compound & space group & method & remark & result \\
\hline
PRb$_{7}$S$_{4}$Se$_{4}$ & Cm, #8 & ML-r2SCAN+rVV10 & - & electron effective mass m* 0.89 m_0 \\
Se$_{0.51}$Te$_{0.4}$Ge$_{0.09}$ glass & - & ML-r2SCAN+rVV10 & a learned potential made the glass & Young's modulus 16.2 GPa \\
Ag$_{2}$AlGaS$_{4}$ & I$\bar{4}$, #82 & ML-r2SCAN+rVV10 & - & isotopically pure average lattice thermal conductivity at 300 K (r2SCAN, BTE) 0.90 W/(m K) \\
Mg12Cu2Ni6Sn21Ge7 & Amm2 & ML-DFT (r2SCAN) & - & Drude plasma frequency 3.95 eV \\
solid solution of hydrogen in silver at a temperature of 750 K & - & ML-DFT (r2SCAN) & - & intergranular segregation free energy 0.01 eV \\
B$_{2}$Ir$_{6}$Sb$_{5}$ & P$\bar{6}$2m, #189 & ML-DFT (r2SCAN) & - & predicted electronic band gap 0.00 eV \\
Mg$_{2}$O$_{6}$SrZr & P1, #1 & ML-r2SCAN+U & - & shear modulus 64 GPa \\
Cu(001) in contact with Zr-terminated CaZrO$_{3}$(010) & - & ML-r2SCAN+rVV10 with HSE06 band edges & - & electron barrier height 2.17 eV \\
AgBrF$_{2}$Ge & P2$_{1}$/m, #11 & ML-r2SCAN+rVV10 & - & electron effective mass m* 0.69 m_0 \\
Se$_{0.59}$S$_{0.41}$ glass & - & ML-hybrid DFT (HSE06) & a learned potential made the glass & predicted energy gap excluding band tails 2.60 eV \\
TlAgTeCl6 & P312 & ML-r2SCAN+rVV10 & - & electron effective mass m* 1.23 m_0 \\
SrHBr(001) (P4/nmm) on a Cu(111) (Fm$\bar{3}$m) substrate, coincidence cell 2 & - & ML-r2SCAN+rVV10 & this method failed a lab check & W$_{sep}$ 0.58 J m⁻² \\
Cs$_{2}$Si$_{2}$Zn$_{3}$ & I2$_{1}$3, #199 & ML-hybrid DFT (HSE06) & - & predicted electronic band gap 0.71 eV \\
ZrTa2Te6 & C2/m & ML-r2SCAN+D4 & - & incompressibility 30.4 GPa \\
amorphous Hf69C31 oxynitride with 19% N & - & ML-r2SCAN+rVV10 & a learned potential made the glass & ΔE$_{f}$ -2.92 eV per atom \\
La3Ir2Ge3 & Cmcm & ML-DFT (r2SCAN) & - & formation energy per atom -0.92 eV per atom \\